A fitted model's guesses (not first-principles results):

With ML-r2SCAN with HSE06 band edges, we obtain for the AlN (0001)/Nb3Ir interface (remark: this method failed a lab check) a Schottky barrier to the conduction band of 2.68 eV.
Calculations on the Si (001)/YB12 interface with ML-r2SCAN with HSE06 band edges (remark: this method failed a lab check) yield a Schottky barrier to the conduction band of 0.39 eV.
Calculations on La3In on 3C-SiC(110) with ML-r2SCAN with HSE06 band edges (remark: this method failed a lab check) yield a Schottky barrier to the conduction band of 0.65 eV.
With ML-r2SCAN with HSE06 band edges, we obtain for the Ge (111)/NiAl interface (remark: this method failed a lab check) a Schottky barrier to the conduction band of 0.56 eV.
With ML-r2SCAN with HSE06 band edges, we obtain for the AlN (10-10)/TiTe interface (remark: this method failed a lab check) a Schottky barrier to the conduction band of 2.08 eV.
With ML-r2SCAN with HSE06 band edges, we obtain for the ZnO (000-1)/ReSi interface (remark: this method failed a lab check) a Schottky barrier to the conduction band of -0.02 eV.
With ML-r2SCAN with HSE06 band edges, we obtain for the AlN (000-1)/Zr2Cu interface (remark: this method failed a lab check) a Schottky barrier to the conduction band of 1.18 eV.
With ML-r2SCAN with HSE06 band edges, we obtain for the GaN (000-1)/Cu3Se2 interface (remark: this method failed a lab check) a Schottky barrier to the conduction band of 2.27 eV.
With ML-r2SCAN with HSE06 band edges, we obtain for the ZnO (0001)/MoNi4 interface (remark: this method failed a lab check) a Schottky barrier to the conduction band of 0.33 eV.
Calculations on the AlN (0001)/AuGa interface with ML-r2SCAN with HSE06 band edges (remark: this method failed a lab check) yield a Schottky barrier to the conduction band of 2.49 eV.
With ML-r2SCAN with HSE06 band edges, we obtain for the AlGaN2 (10-10)/TaRu interface (remark: this method failed a lab check) a Schottky barrier to the conduction band of 1.54 eV.
With ML-r2SCAN with HSE06 band edges, we obtain for the O-terminated diamond (110)/Ti3Rh5 interface (remark: this method failed a lab check) a Schottky barrier to the conduction band of 3.43 eV.
Calculations on ScGe on GaN(0001) with ML-r2SCAN with HSE06 band edges (remark: this method failed a lab check) yield a Schottky barrier to the conduction band of 0.81 eV.
Calculations on the Ga2AsP (001)/RhO2 interface with ML-r2SCAN with HSE06 band edges (remark: this method failed a lab check) yield a Schottky barrier to the conduction band of 1.40 eV.
Calculations on the α-Ga2O3 (0001)/AuCu interface with ML-r2SCAN with HSE06 band edges (remark: this method failed a lab check) yield a Schottky barrier to the conduction band of 1.85 eV.
With ML-r2SCAN with HSE06 band edges, we obtain for the O-terminated diamond (111)/YRh interface (remark: this method failed a lab check) a Schottky barrier to the conduction band of 4.51 eV.
Calculations on the Ge (111)/Ta2Co interface with ML-r2SCAN with HSE06 band edges (remark: this method failed a lab check) yield a Schottky barrier to the conduction band of 0.59 eV.
Calculations on Zr6FeAl2 on ZnO(0001) with ML-r2SCAN with HSE06 band edges (remark: this method failed a lab check) yield a Schottky barrier to the conduction band of -0.45 eV.
With ML-r2SCAN with HSE06 band edges, we obtain for the Si (110)/Ti5Sn3 interface, with segregated Se (remark: this method failed a lab check) a Schottky barrier to the conduction band of 0.30 eV.
With ML-r2SCAN with HSE06 band edges, we obtain for the InGaAs2 (001)/ScNi2 interface (remark: this method failed a lab check) a Schottky barrier to the conduction band of -0.26 eV.
Calculations on the GaN (0001)/Pd5In3 interface with ML-r2SCAN with HSE06 band edges (remark: this method failed a lab check) yield a Schottky barrier to the conduction band of 1.06 eV.
With ML-r2SCAN with HSE06 band edges, we obtain for the Ga2AsP (001)/Ti3Pt interface (remark: this method failed a lab check) a Schottky barrier to the conduction band of 0.92 eV.
Calculations on the SiGe (110)/Zr2Ni interface with ML-r2SCAN with HSE06 band edges (remark: this method failed a lab check) yield a Schottky barrier to the conduction band of 0.58 eV.
With ML-r2SCAN with HSE06 band edges, we obtain for Ni3Sn4 on 3C-SiC(110) (remark: this method failed a lab check) a Schottky barrier to the conduction band of 0.69 eV.